ML estimates for real and hypothetical materials (not first-principles results):

[ML-r2SCAN shifted to the HSE06 gap + SOC] Ba1 O8 Si3 Sr1 in No. 14: onset of direct absorption at 1 per μm = 6.8 eV
[ML-r2SCAN+rVV10 shifted to the HSE06 gap] Na2 S4 U1 in No. 139: onset of direct absorption at 1 per μm = 1.5 eV